ML-RPBE predicts that a (01-12)-oriented surface of trigonal NiErGeH (space group #164) has a ΔE_H (RPBE) of -0.25 eV.
ML-r²SCAN predicts that the (001) surface of CaGaSi (space group P1) has a r2SCAN Ead(H₂O) of -0.71 eV.
ML-BEEF-vdW, on RPBE's structures gives the (001) surface of NiPdGe (space group P4/nmm) an energy of adsorption Ead of oxygen at the BEEF-vdW level of 1.56 eV.
ML-RPBE gives a (230)-oriented surface of orthorhombic InAg₂SbS₄ (space group #31) a ΔE_C (RPBE) of 4.44 eV.
ML-r²SCAN predicts that a (001)-oriented surface of tetragonal LiGe (space group #141) has a ΔE_F* (r2SCAN) of -1.57 eV.
ML-RPBE predicts that the (31-1) surface of TlRa2SbO6 (space group C2/m) has a ΔE_O (RPBE) of 2.58 eV.
ML-r²SCAN gives a (110)-oriented surface of orthorhombic Mg₂CaY (space group #63) a r2SCAN Ead(H₂O) of -0.94 eV.
an ML model of the study of adsorption in HSE06 (starting from r2SCAN's structures) predicts that the (11-1) surface of Hf3Ti8FeSb5 (space group C2) has a DFT-HSE06 adsorption energy of atomic chlorine of -2.84 eV.
ML-r²SCAN predicts that a (101)-oriented surface of orthorhombic InZnCu (space group #63) has a r2SCAN Ead(H₂O) of -0.26 eV.
ML-r²SCAN predicts that a (010)-oriented surface of orthorhombic Pt₄PdCo₃ (space group #65) has a ΔE_F* (r2SCAN) of 0.01 eV.
ML-RPBE gives a (71-1)-oriented surface of monoclinic C₁₀H₁₂CoN₂O₆S (space group #15) a ΔE_ads(HCOO) at the RPBE level of -0.47 eV.
ML-RPBE predicts that a (110)-oriented surface of cubic GaCuPtCo (space group #216) has a ΔE_H (RPBE) of -0.33 eV.
ML-RPBE predicts that a (310)-oriented surface of cubic Ti₁₂Mn (space group #204) has a ΔE_ads(CO) at the RPBE level of -3.38 eV.
an ML model of the study of adsorption in HSE06+D4 (starting from r2SCAN's structures) predicts that the (100) surface of LiAlTe2 (space group I-42d) has an energy of adsorption of oxygen from D4-corrected HSE06 of 0.12 eV.
ML-r²SCAN gives a (221)-oriented surface of monoclinic Th₃₅N₃₆ (space group #8) a ΔE_O* (r2SCAN) of -2.92 eV.
ML-r²SCAN predicts that a (11-22)-oriented surface of trigonal Fe₈W₃Hf (space group #156) has a ΔE_H* (r2SCAN) of -0.94 eV.
ML-RPBE predicts that a (111)-oriented surface of tetragonal PaPbTe (space group #139) has a ΔE_H (RPBE) of -0.21 eV.
ML-RPBE gives a (01-12)-oriented surface of trigonal Al₃Na₂RbO₆ (space group #164) a ΔE_O (RPBE) of 2.39 eV.
an ML model of the study of adsorption in HSE06 (starting from r2SCAN's structures) predicts that a (0001)-oriented surface of rhombohedral Pd₄Cu₁₄Ga₅Zn₂Y₂ (space group #166) has a CO adsorption energy (HSE06) of -1.05 eV.
an ML model of the study of adsorption in HSE06 (starting from r2SCAN's structures) gives a (111)-oriented surface of cubic CdBiBaKO₆ (space group #216) a DFT-HSE06 adsorption energy of atomic hydrogen of -2.35 eV.
an ML model of the study of adsorption in HSE06+D4 (starting from r2SCAN+rVV10's structures) predicts that a (110)-oriented surface of tetragonal ZrAs (space group #109) has an energy of adsorption of hydrogen from D4-corrected HSE06 of -0.79 eV.
an ML model of the study of adsorption in HSE06 (starting from r2SCAN's structures) predicts that a (20-21)-oriented surface of hexagonal NiYGeSi (space group #189) has a DFT-HSE06 adsorption energy of atomic hydrogen of -0.48 eV.
ML-r²SCAN gives a (001)-oriented surface of orthorhombic Ni₃Y₆O (space group #36) a ΔE_F* (r2SCAN) of -3.53 eV.
ML-RPBE predicts that a (0001)-oriented surface of trigonal Nd₄Y₂SiTe₅ (space group #164) has a ΔE_H (RPBE) of -0.56 eV.